# A fitted model's guesses for real and hypothetical materials (not simulated directly)

| compound | symmetry | system | theory | remark | result |
|---|---|---|---|---|---|
| CdCuScS3 | Cmcm, no. 63 | calculated at 300 K | ML-r²SCAN | - | isotopically pure lattice thermal conductivity 1.92 W/m·K |
| Y2Te3 | Fddd | - | ML-r²SCAN | - | enthalpy of formation -1.69 eV atom⁻¹ |
| amorphous Cu88P12 | - | - | ML-r²SCAN | a learned potential made the glass | mass per unit volume 8.19 g/cm³ |
| TiS2/ML PbI2 | - | - | ML-r²SCAN+rVV10 with HSE06 band edges | this method failed a lab check | n-type barrier height 1.69 eV |
| NaLiSO4 | P21/c | - | ML-r²SCAN | - | hole effective mass 11.1 m_0 |
| Y2Mo4O15 | P21/c | Fe on Y's site | ML-r²SCAN with HSE06 band edges | further charges may be stable | (0/+1) thermodynamic transition level above the valence band edge 1.13 eV |
| Gd2Pb2O7 pyrochlore | - | calculated at 300 K | ML-r²SCAN | - | isotopically pure lattice thermal conductivity 3.4 W/m·K |
| ZrTiBe17 | R3m | - | ML-r²SCAN | - | bulk modulus B0 129 GPa |